| Formula | Symmetry | Functional | m<sub>h</sub>* [m_e] |
|---|---|---|---|
| CeGdO<sub>2</sub>S | No. 156 | ML-r2SCAN meta-GGA | 28.4 |
| Ra<sub>3</sub>SiS<sub>7</sub> | No. 44 | ML-r²SCAN+rVV10 | 2.07 |
| C<sub>26</sub>H<sub>30</sub>N<sub>12</sub>O<sub>8</sub> | No. 2 | ML-r²SCAN+rVV10 | 11.5 |
| Rb<sub>4</sub>U<sub>2</sub>V<sub>2</sub>O<sub>13</sub> | No. 59 | ML-r2SCAN meta-GGA | 5.0 |